Estimated by a model fitted to DFT

- zinc-blende GaAs, Al interstitial carrying total charge -1: ML-estimated HSE06 kinetic barrier to long-range diffusion 1.1 eV
- tetragonal SrTiO3, F_i^-1: surrogate r2SCAN long-range migration barrier 1.01 eV
- sphalerite (ZnS), C on S's site next to interstitial H: ML-HSE06 association energy for C_S(0) + H_i(+1) → C_S–H_i(+1) 1.26 eV
- WSe2 in P63/mmc, interstitial Lu atoms carrying total charge +1, bulk 2H: estimated HSE06 kinetic barrier to long-range diffusion 1.69 eV
- rhombohedral LiTaO3, Au(i) [+1]: ML-predicted r2SCAN migration energy 1.31 eV
- diamond (C), complex of an extra, interstitial C atom and a F interstitial: estimated HSE06 energy gain upon C_i(-1) + F_i(-1) → C_i–F_i(-2) 0.7 eV
- sinoite (Si2N2O), N occupying one O site directly beside the N monovacancy: ML-predicted HSE06 binding energy when E_F lies at the valence band's top 0.27 eV
- germanium, Al_Ge-Mg_Ge pair: ML-predicted HSE06 energy lowering upon pairing, Al_Ge(-1) + Mg_Ge(-2) + 3 h⁺ → Al_Ge–Mg_Ge(0) -0.14 eV
- wurtzite AlN, nearest-neighbour configuration of Ga substituting for Al and Lu occupying one Al site: ML-estimated HSE06 complex binding energy with E_F at mid-gap -0.02 eV
- hexagonal La2O3, interstitial Ta atoms, q = +2: ML-estimated r2SCAN migration barrier 1.67 eV
- zinc-blende CdTe in F-43m, Al replacing a Cd atom paired with Sr at a Cd site: estimated HSE06 binding energy (positive if they attract) (Fermi level at mid-gap) 0.12 eV
- SiC, -2 state of vacancy-assisted Lu on C sites (with V_C), 4H: ML-HSE06 activation energy for migration 4.3 eV
- α-quartz SiO2, first-neighbour pair formed by a single Cu atom replacing Si and Be at a site normally held by Si: ML-estimated HSE06 (remark: shallow levels aren't counted) thermodynamic -1/-2 level above the valence band 3.25 eV
- wurtzite ZnO in P63mc, Cl at an O site paired with a Hf_Zn substitution: ML-HSE06 neutral-state association energy -1.31 eV
- β-Si3N4, Hf on Si's site next to interstitial Li: estimated HSE06 (remark: shallow levels aren't counted) transition level above valence band (+1/0) 3.87 eV
- monoclinic HfO2 in P21/c, interstitial Li next to interstitial O: ML-predicted HSE06 binding energy for E_F pinned at the conduction band's bottom 0.44 eV
- SnO in P4/nmm, bromine hopping via vacancies, tetragonal, on O's site, paired with a vacancy of O, charge +3: ML-predicted r2SCAN kinetic barrier to long-range diffusion 1.48 eV
- anatase TiO2, W occupying one Ti site next to Ga occupying one Ti site: ML-estimated HSE06 (remark: shallow levels aren't counted) ε(+2/+1) referenced to the valence band edge 0.54 eV
- cubic CaF2, 1NN complex of the H_i defect with a single Lu atom replacing Ca: estimated HSE06 (remark: shallow levels aren't counted) transition level below conduction band (+2/0) 4.15 eV
- 2H-MoS2, K substituting for Mo and substitutional C on the Mo site on neighbouring sites: ML-HSE06 energy released by the reaction C_Mo(-1) + K_Mo(-2) → C_Mo–K_Mo(-3) 1.23 eV
- Al2O3 in C2/m, nickel hopping via vacancies, θ-phase, on Al's site, paired with a vacancy of Al, charge -2: ML-estimated r2SCAN migration barrier 2.71 eV
- wurtzite BeO, 1NN complex of the H_i defect with Ca substituting for Be: estimated HSE06 binding energy of the neutral pair 0.3 eV
- C-type Y2O3, F on O's site next to Ti on Y's site: ML-predicted HSE06 binding energy in the neutral charge state 0.79 eV
- zinc-blende GaSb, fluorine atom occupying an antimony site beside substitutional beryllium on the gallium sublattice: surrogate HSE06 (remark: shallow levels aren't counted) transition level below conduction band (+1/-1) 0.3 eV